Estimates, from a fitted model

For each compound: ML-estimated Debye temperature [K]; ML-estimated room-temperature thermal conductivity [W/(m K)]; ML-estimated volume per atom [Å³]
AgSb0.8As0.2S2 = 174, 0.322, 22.6
Li0.88Nb3O0.5N3.5 = 472, 13.8, 10.73
LiAlP2S8 = 248, 2.04, 24.0
iron silicide Fe0.8Si1.2 = 704, 10.6, 12.12
osmium oxide OsO3 = 381, 70, 12.65
SrZnAsF = 323, 2.32, 19.33
zirconium potassium phosphide ZrKP = 275, 14.4, 26.7
intermetallic FeBi2 = 161, 5.4, 23.6
Fe0.87Co0.13Sb2S4 = 241, 1.35, 21.6
intermetallic Ba13Ga21Cu6 = 206, 7.3, 27.4
Ca3Y2Si2Ge = 363, 1.93, 26.0
intermetallic Nb1.83Al2.17 = 467, 18.8, 16.48
orthorhombic lithium calcium arsenide Li4Ca3As4 (Immm) = 355, 2.93, 20.0
cubic tin hafnium oxide Sn4Hf2O (Fd-3m) = 214, 7.1, 20.7
intermetallic ScAl2Cu5 = 383, 60, 13.73
orthorhombic lanthanum iridium carbide LaIrC2 (Amm2) = 332, 6.0, 15.13
Li0.65Ca0.35Cu3Mo4O12 = 515, 2.32, 10.96
Ge0.85Bi0.15C = 524, 47.6, 13.34
LaP0.3Ni2Si1.7 (I4/mmm) = 401, 17.5, 16.18
orthorhombic calcium strontium palladium phosphide Ca0.42Sr0.58Pd3P (Pnma) = 230, 14.7, 17.28
rhenium silicide Re2Si = 362, 16.4, 13.64
strontium platinum antimonide SrPtSb = 210, 16.8, 26.2
ZrTi2Ni2Pd2P4 = 408, 3.15, 13.99
intermetallic YbRhBi3 = 149, 6.0, 25.7
LaGe4Co = 329, 16.8, 18.82
CrSI = 219, 3.57, 25.0
lutetium nickel cobalt antimonide LuNi0.99Co0.01Sb = 316, 4.12, 20.0
IBr3 = 111, 0.76, 35.4
NbAuNi2 = 263, 25.3, 13.75
ErNO4 = 371, 3.62, 11.81
lanthanum nickel phosphide LaNi3P = 310, 12.2, 15.23
intermetallic Ti6LuSn6 = 354, 6.3, 20.0